Machine-learning estimates, not calculations

Compound & Symmetry & System & Method & Remark & Result \\
\hline
HfZrO4 & Pc & W_Zr-Y_Hf pair, an ordered alloy & ML-HSE06 & - & binding energy with the Fermi level at mid-gap 0.49 eV \\
GaN & - & vacancy-assisted As on Ga sites (with V_Ga) in charge state -1, wurtzite & ML-r2SCAN & - & long-range migration barrier 2.88 eV \\
4H-CSi & - & substitutional Bi on the Si site next to interstitial vanadium & estimated HSE06 & shallow levels aren't counted & Ec − ε(+/0) 1.15 eV \\
rutile GeO2 & - & nearest-neighbour configuration of a single Fe atom replacing Ge and As on the O sublattice & ML-predicted HSE06 & shallow levels aren't counted & ε(+1/0) above the valence band maximum 1.76 eV \\
CuAu-I ordered InGaAs2 & - & Se on the As sublattice as a nearest neighbour of C substituting for In, an ordered alloy & surrogate HSE06 & - & stabilization energy of the pair in C_In(+1) + Se_As(+1) + 2 e⁻ → C_In–Se_As(0) 0.08 eV \\
cubic Sc2O3 & Ia-3 & antimony at a scandium site next to zirconium substituting for scandium & ML-HSE06 & - & defect-pair binding energy for Sb_Sc(0) + Zr_Sc(+1) → Sb_Sc–Zr_Sc(+1) 0.16 eV \\
hafnon (HfSiO4) & - & Al on Si's site next to In on Hf's site & ML-HSE06 & - & pair binding energy (Al_Si(0) + In_Hf(-1) → Al_Si–In_Hf(-1)) 0.26 eV \\
ZrO2 & - & -5 state of B_Zr–V_Zr pair, tetragonal & ML-estimated r2SCAN & - & energy barrier for diffusion (excluding formation) 2.37 eV \\
monoclinic HfO2 & - & Nb_Hf-W_Hf pair & estimated HSE06 & - & binding energy (positive if they attract) (Nb_Hf(-1) + W_Hf(-1) → Nb_Hf–W_Hf(-2)) -0.12 eV \\
α-quartz SiO2 & - & Ga_Si-Lu_Si pair & ML-HSE06 & - & complex binding energy with E_F at mid-gap -1.18 eV \\
diamond cubic Si & - & As_Si-Mn_i pair & estimated HSE06 & - & binding energy (positive if they attract) (As_Si(+1) + Mn_i(0) + e⁻ → As_Si–Mn_i(0)) 0.36 eV \\
MgO & Fm-3m & Fe(Mg) diffusing via V(Mg) [-1], rock-salt & ML-predicted HSE06 & - & migration barrier 2.13 eV \\
rhombohedral LiTaO3 & - & In in interstitial configuration in charge state +3 & ML-predicted HSE06 & - & migration barrier 2.48 eV \\
theta-Al2O3 & - & complex of one Zr atom in place of a host Al atom and the C-on-Al substitution at nearest-neighbour separation & estimated HSE06 & - & binding energy of the neutral pair 2.31 eV \\
sinoite (Si2N2O) & - & Cl-on-N substitution in the first coordination shell of the P_Si substitutional defect & surrogate HSE06 & shallow levels aren't counted & -2/-3 ionization level above the VBM 6.33 eV \\
zinc-blende AlAs & - & silicon in place of one aluminum atom paired with a carbon interstitial & ML-estimated HSE06 & - & association energy for Si_Al(+1) + C_i(-1) → Si_Al–C_i(0) 0.9 eV \\